# Values estimated by a neural network for known or invented materials (not first-principles results)

When Li2MnSiO4 [Pmn21] is calculated with ML-r2SCAN+U (remark: without LO-TO splitting), the ω_max(Γ) is 932 cm⁻¹. We ran ML-r2SCAN+rVV10 on Na3Bi [P6_3/mmc, #194] (remark: without LO-TO splitting) and found that its ω_max(Γ) is 189 cm⁻¹. We ran ML-r2SCAN+rVV10 on C14H14Cl2HgN2O [P-1] (remark: without LO-TO splitting) and found that its ω_max(Γ) is 3270 cm⁻¹. When Sr2Ga6O11 [P-1] is calculated with ML-r2SCAN+rVV10 (remark: without LO-TO splitting), the ω_max(Γ) is 810 cm⁻¹.